{"formula": "CoInGaS4", "sg": "Imma", "xc": "ML-HSE06 hybrid DFT", "predicted VBM–CBM gap [eV]": 1.74}